| Crystal | Symmetry | Theory | Magnitude of the spin polarisation P at the Fermi energy [%] |
|---|---|---|---|
| Mn2Fe3Ir | Pbca | ML-DFT-r2SCAN | 32.6 |
| LiTi2Mn2Rh4Sn3 | P-3m1 | ML-DFT-r2SCAN | 7.5 |